Estimated by a model fitted to DFT

surrogate DFT-HSE06 run on ordered Hf0.5Zr0.5O2 in Pc, lanthanum–silicon defect pair (La_Zr–Si_Zr), ordered arrangement of the alloy atoms (remark: shallow levels aren't counted) finished: (-/0) defect level above the top of the valence band = 1.1 eV
ML-estimated DFT-HSE06 run on wurtzite AlN in P63mc, tin–zirconium defect pair (Sn_Al–Zr_Al) (remark: shallow levels aren't counted) finished: (2-/-) defect level above the top of the valence band = 5.36 eV
surrogate DFT-HSE06 run on wurtzite BeO, arsenic–nitrogen defect pair (As_Be–N_O) (remark: shallow levels aren't counted) finished: (4-/2-) defect level above the top of the valence band = 9.12 eV
ML-DFT-HSE06 run on ZnGaInO4 in P2/m, antimony–vacancy defect pair (Sb_Zn–Vac_In), ordered arrangement of the alloy atoms (remark: shallow levels aren't counted) finished: (0/+) defect level above the top of the valence band = 0.8 eV
ML-estimated DFT-HSE06 run on alpha-quartz SiO2, germanium–antimony defect pair (Ge_Si–Sb_Si) (remark: shallow levels aren't counted) finished: (-/+) defect level above the top of the valence band = 4.62 eV
ML-estimated DFT-HSE06 run on 4H-SiC in P63mc, P on Si's site next to interstitial Co (remark: shallow levels aren't counted) finished: (0/+) defect level above the top of the valence band = 2.42 eV
ML-DFT-HSE06 run on baddeleyite (ZrO2), cadmium–oxygen defect pair (Cd_Zr–O_i) (remark: shallow levels aren't counted) finished: (0/+) defect level above the top of the valence band = 0.81 eV
surrogate DFT-HSE06 run on zircon-type HfSiO4, vacancy–cobalt defect pair (Vac_O–Co_i) (remark: shallow levels aren't counted) finished: (-/0) defect level above the top of the valence band = 5.52 eV
ML-predicted DFT-HSE06 run on tetragonal rutile SnO2, nitrogen–nitrogen defect pair (N_O–N_i) (remark: shallow levels aren't counted) finished: (+/2+) defect level above the top of the valence band = 1.84 eV
estimated DFT-HSE06 run on diamond (C), phosphorus–copper defect pair (P_C–Cu_i) (remark: shallow levels aren't counted) finished: (0/+) defect level above the top of the valence band = 2.77 eV
estimated DFT-HSE06 run on beta-Si3N4 in P63/m, lanthanum–zinc defect pair (La_Si–Zn_Si) (remark: shallow levels aren't counted) finished: (2-/-) defect level above the top of the valence band = 1.75 eV
ML-predicted DFT-HSE06 run on diamond cubic Si, complex of an antimony substitutional and vanadium in an interstitial position (remark: shallow levels aren't counted) finished: (0/+) defect level above the top of the valence band = 0.95 eV